Approximate values: calculated results with some random noise added.

Approximate r2SCAN+rVV10 with HSE06 band edges predicts the conduction offset (film less substrate) for the cubic SrTe(100)/monoclinic Y2GeO5(10-1) heterojunction to be about -0.75 eV.
Modelling I-42m Cu2CdGeTe4(110) on P21/m TiS3(001) with approximate r2SCAN+rVV10 with HSE06 band edges, one finds that the conduction offset (film less substrate) is -0.2 eV.
As for the orthorhombic ScAlO3(100)/orthorhombic BaTiO3(010) heterojunction, the conduction offset (film less substrate) with approximate r2SCAN+rVV10 with HSE06 band edges comes out at 2.5 eV.
Within approximate r2SCAN+rVV10 with HSE06 band edges, the conduction offset (film less substrate) for the trigonal CaMg2Sb2(0001)/tetragonal BaS3(101) heterojunction comes to about 0.19 eV.
Checked the approximate r2SCAN+rVV10 with HSE06 band edges conduction offset (film less substrate) for the cubic Cu3NbSe4(100)/orthorhombic SrBi2Ta2O9(100) heterojunction and got about 1.49 eV.
Turning to the tetragonal AlGaAs2(112) [zincblende (110)]/cubic MgAl2O4(110) heterojunction, the approximate r2SCAN+rVV10 with HSE06 band edges conduction offset (film less substrate) amounts to -1.30 eV.
Within approximate r2SCAN+rVV10 with HSE06 band edges, the conduction offset (film less substrate) for F-43m CdSe(110) on I41/amd TiO2(101) comes to about 0.3 eV.
The conduction offset (film less substrate) obtained with approximate r2SCAN+rVV10 with HSE06 band edges for P21/m V2O5(001) on Pnma Mg2SiO4(101) is -5.6 eV.
The approximate r2SCAN+rVV10 with HSE06 band edges data give the conduction offset (film less substrate) for the orthorhombic BaZnOS(010)/cubic Ge(100) heterojunction as 0.5 eV.
For the hexagonal CdSe(0001)A/cubic Li2O(111) heterojunction, the conduction offset (film less substrate) at the approximate r2SCAN+rVV10 with HSE06 band edges level of theory is -4.02 eV.
We report the approximate r2SCAN+rVV10 with HSE06 band edges conduction offset (film less substrate) for the tetragonal HgCdTe2(100) [zincblende (110)]/rhombohedral Al2O3(01-12) heterojunction as about -4.83 eV.
With exchange and correlation described by approximate r2SCAN+rVV10 with HSE06 band edges, the conduction offset (film less substrate) for the cubic HfPdSn(110)/trigonal Si3N4(10-10) heterojunction is about -3.5 eV.
The conduction offset (film less substrate) for P63mc BeO(10-10) on P4/nmm Bi2OS2(001), according to approximate r2SCAN+rVV10 with HSE06 band edges, is 6.1 eV.
Approximate r2SCAN+rVV10 with HSE06 band edges | the tetragonal AlGaAs2(001) [zincblende (100)]/tetragonal Ba3In2O6(001) heterojunction | conduction offset (film less substrate) | 1.4 eV
